1L SnSe/Au(110) by ML-r2SCAN+rVV10 → unrelaxed work of separation 1.10 J/m²
orthorhombic AuPt (space group Pnma) by ML-DFT-r2SCAN → shear modulus 36.5 GPa
rhombohedral In7Au6 (space group R-3m) by ML-DFT-r2SCAN → shear modulus 17.1 GPa
monoclinic WMg3N4 (space group Pm), (001) surface plane, from the bulk band edges by ML-DFT-r2SCAN → ionization energy 5.14 eV
ThSe(100)/CuGaS2(103) by ML-r2SCAN+rVV10 (remark: this method failed a lab check) → work of separation 1.60 J/m²
Sr2Rh3Pt (space group R-3m) by ML-DFT-r2SCAN → bulk modulus 122 GPa
SnO(001)/AgSbF6(110) by ML-r2SCAN+rVV10 with HSE06 band edges → valence offset (film less substrate) 2.44 eV
trigonal BeCdTe2 (space group P-3) by ML-r2SCAN and r2SCAN+rVV10 → static permittivity 10.1
amorphous Si45N42Ta13 at 2.429 g/cm³ by ML-r2SCAN+rVV10 (remark: a learned potential made the glass) → Young's modulus 169 GPa
orthorhombic SnSr3Br8 (space group C222), (110) surface plane by ML-r2SCAN+rVV10 → surface energy 0.25 J/m2
rhombohedral FeCoSm2O6 (space group R-3), (11-20) surface plane, from the bulk band edges by ML-DFT-HSE06 (remark: 4f levels left out) → ionization energy 6.91 eV
interface between Y(0001) and VN(001) by ML-r2SCAN+rVV10 (remark: this method failed a lab check) → work of separation 2.56 J/m²
ZrZn2/3C-SiC(100) interface by ML-DFT-r2SCAN → interface energy 1.67 J/m²
CdH9C4N2Cl3O (space group P21) by ML-r2SCAN+rVV10 → hole mass 3.7 m_e
NaI(110)/InGaSb2(001) [zincblende (100)] by ML-r2SCAN+rVV10 (remark: this method failed a lab check) → work of separation 0.39 J/m²
orthorhombic Ga2Ba2O5 (space group Imma) by ML-GW (G0W0 from r2SCAN) → estimated band gap 3.56 eV
melt-quenched amorphous In32.6W2.7Si2.7O62.1 by ML-r2SCAN+rVV10 (remark: a learned potential made the glass) → Young's modulus 99 GPa
monoclinic VAsF2 (space group C2/m) by ML-r2SCAN+U+rVV10 → energy of formation -1.98 eV/atom
In8ICl7O8 (space group P-3) by ML-DFT-HSE06 → estimated band gap 2.03 eV
orthorhombic GaTa3C2 (space group Pmmn) by ML-DFT-r2SCAN → shear modulus 144 GPa
tetragonal MoV3 (space group P4/mmm), paired Mo-on-V and V-on-Mo antisites, charge: 0 by ML-DFT-r2SCAN → energy to exchange two nearby atoms -0.08 eV
amorphous W51B49 by ML-DFT-r2SCAN (remark: a learned potential made the glass) → formation energy -0.04 eV/atom
orthorhombic AuZnS (space group Cmcm), (130) surface plane by ML-RPBE → adsorption energy of H by RPBE 0.58 eV
InAs/In0.0625Ga0.9375As0.3125Sb0.6875 interface on InAs(001) by ML-HSE06 with spin–orbit coupling (remark: this method failed a lab check) → hole barrier from the first layer into the second -0.51 eV